Estimates, from a fitted model

Each compound, then its ML-estimated Young's modulus [GPa]
HfSi2Ta 265
Mn3S 144
La0.95Y0.05Ni5 162
Ti0.65Ta0.11Nb0.036V0.204C 466
Pnma LiCoIO4 69
Sr(HO)2 48.4
Cd2CCl 52
AlBrMo 72